Rough figures, taken from calculations and perturbed at random.

Evaluating the migration energy in the (0 0 1) plane for Pdᵢ migration in hexagonal boron nitride (P6₃/mmc, q=0) with approximate r2SCAN gives about 0.44 eV.
Approximate HSE06 puts the migration barrier for 3D percolation for Al migration by the interstitial mechanism in GaP (F-43m, zinc-blende, charge +1) at about 1.4 eV.
This section concerns Mnᵢ migration in zircon-type ZrSiO₄ (I4₁/amd, q=0, unpaired electrons: 3), whose [0 0 1] migration barrier in approximate r2SCAN is about 0.1 eV.
In the case of Heᵢ migration in fluorite-type nickel disilicide (Fm3̄m), the migration barrier for 3D percolation from approximate r2SCAN is about 4.14 eV.
Density functional theory with approximate r2SCAN puts the migration barrier for 3D percolation for Beᵢ migration in tetragonal STO (I4/mcm, q=+2) at about 1.31 eV.
The approximate r2SCAN number for the migration barrier for 3D percolation of Alᵢ migration in bixbyite yttria (Ia3̄, q=+3) is about 2.1 eV.
The approximate r2SCAN migration barrier for 3D percolation for migration of the N_S–v_S pair in zinc-blende ZnS (F4̄3m, q=+1) is about 3.0 eV.
For the [0 0 1] migration barrier for Sb migration by the interstitial mechanism in HfZrO4 (Pc, ordered ferroelectric, charge -1) (remark: In r2SCAN a form with the displaced host atom further from the guest, or the host further rearranged, lies up to 0.4 eV below the lowest compact form), the approximate r2SCAN value is about 0.8 eV.
With exchange and correlation described by approximate r2SCAN, the [0 0 1] migration barrier for Niᵢ migration in orthorhombic disilicon dinitride oxide (Cmc2₁, q=0) is 0.57 eV.
Turning to vacancy-mediated vanadium diffusion on the Ta sublattice in bcc tantalum metal (Im3̄m), the approximate r2SCAN migration barrier for 3D percolation amounts to 0.70 eV.
Checked the approximate HSE06 migration energy in the (0 0 1) plane for migration of the Sn_Si–v_Si pair in 4H-silicon carbide (P6₃mc, q=0, unpaired electrons: 2) and got 5.8 eV.
Result for Ruᵢ migration in rhombohedral yttrium oxyfluoride (R3̄m, q=+1, unpaired electrons: 1) (remark: The lowest form's or the saddle's largest moves, in the smaller cell and then in HSE06, add up to over 0.8 Å, so HSE06's value is less sure), approximate r2SCAN level, migration energy in the (0 0 1) plane: 3.21 eV.
When Clᵢ migration in zinc-blende ZnSe (F4̄3m, q=+1) is treated with approximate r2SCAN, the migration barrier for 3D percolation is about 0.81 eV.
Approximate HSE06 predicts the [1 0 0] migration barrier for Zn migration by the interstitial mechanism in HfZrO4 (Pc, ordered ferroelectric, charge 0) to be 1.56 eV.
Property: [1 0 1̄] migration barrier; system: Zn migration by the vacancy mechanism in TiSi2 (Fddd, C54, on Ti's site, paired with a vacancy of Ti); approximate r2SCAN value: about 3.5 eV.
Approximate HSE06 | Asᵢ migration in rhombohedral yttrium oxyfluoride (R3̄m, q=-1) (remark: The lowest form's or the saddle's largest moves, in the smaller cell and then in HSE06, add up to over 0.8 Å, so HSE06's value is less sure) | migration barrier for 3D percolation | about 0.90 eV
We consider C migration by the interstitial mechanism in La2O3 (P-3m1, hexagonal, charge +4) (remark: The lowest form's or the saddle's largest moves, in the smaller cell and then in HSE06, add up to over 0.8 Å, so HSE06's value is less sure), for which the approximate HSE06 migration energy in the (0 0 1) plane is about 1.7 eV.
